Estimated by a model fitted to DFT

According to estimated r²SCAN+rVV10, hexagonal Tb(0001)/tetragonal CoSn₂(101) has a work of separation of 2.86 J/m². According to estimated r²SCAN+rVV10, cubic LuMg(111)/rhombohedral Ni₃C(01-12) has a work of separation of 4.48 J/m². According to estimated r²SCAN+rVV10, monoclinic Hf₂Te(001)/cubic Cu(110) has a work of separation of 1.87 J/m². According to estimated r²SCAN+rVV10, cubic Na(110)/cubic CsPbF₃(110) (remark: this method failed a lab check: work of separation) has a work of separation of 0.42 J/m². According to estimated r²SCAN+rVV10, cubic Mo(100)/tetragonal Y₂BiO₂(001) has a work of separation of 2.72 J/m². According to estimated r²SCAN+rVV10, orthorhombic V₃B₄(112)/orthorhombic NbB(001) has a work of separation of 4.28 J/m². According to estimated r²SCAN+rVV10, the V(110)–PbWO₄(101) (scheelite structure) interface (remark: this method failed a lab check: a work of adhesion's change between two substrates) has a work of separation of 2.14 J/m². At the estimated r²SCAN+rVV10 level, Im-3m Fe(111) on P42/mnm MoO2(001) shows a work of separation of 2.62 J/m². According to estimated r²SCAN+rVV10, orthorhombic CoB(210)/orthorhombic MoO₃(100) (remark: this method failed a lab check: work of separation) has a work of separation of 1.24 J/m². At the estimated r²SCAN+rVV10 level, cubic Au(111)/orthorhombic SrSn(111) shows a work of separation of 1.89 J/m². At the estimated r²SCAN+rVV10 level, cubic Nb₃Au(100)/cubic FeNi₃(110) shows a work of separation of 4.53 J/m². According to estimated r²SCAN+rVV10, cubic Mo₃Al₂C(100)/cubic RbCl(100) (remark: this method failed a lab check: work of separation) has a work of separation of 0.66 J/m². According to estimated r²SCAN+rVV10, P4/mmm FePd(001) on Pm-3m VRh3(110) has a work of separation of 5.42 J/m². At the estimated r²SCAN+rVV10 level, cubic VN(100)/orthorhombic ZnAs(001) (remark: this method failed a lab check: work of separation) shows a work of separation of 0.87 J/m². At the estimated r²SCAN+rVV10 level, tetragonal V₅Si₃(100)/tetragonal Ti₄O₅(001) shows a work of separation of 3.21 J/m². According to estimated r²SCAN+rVV10, cubic FeCo(110)/cubic Al(100) has a work of separation of 4.07 J/m². At the estimated r²SCAN+rVV10 level, rhombohedral RbNdO₂(0001)/cubic ZrO₂(111) shows a work of separation of 0.44 J/m². At the estimated r²SCAN+rVV10 level, TiO₂(110) [P4₂/mnm]/rhombohedral CdCN₂(01-12) shows a work of separation of 0.66 J/m². According to estimated r²SCAN+rVV10, cubic Mo(110)/tetragonal SrS₂(112) (remark: this method failed a lab check: work of separation) has a work of separation of 2.96 J/m². According to estimated r²SCAN+rVV10, cubic LaZn(100)/orthorhombic ZrO₂(100) (remark: this method failed a lab check: work of separation) has a work of separation of 2.42 J/m². At the estimated r²SCAN+rVV10 level, the Ce(001)–GeO₂(100) (rutile structure) interface (remark: this method failed a lab check: a work of adhesion's change between two substrates) shows a work of separation of 4.19 J/m². According to estimated r²SCAN+rVV10, orthorhombic YGe(010)/hexagonal NiAs(10-11) has a work of separation of 2.52 J/m². According to estimated r²SCAN+rVV10, monoclinic TaSe₃(001)/cubic InTe(110) has a work of separation of 0.52 J/m². At the estimated r²SCAN+rVV10 level, tetragonal GeO₂(100)/tetragonal SnO(001) shows a work of separation of 0.24 J/m².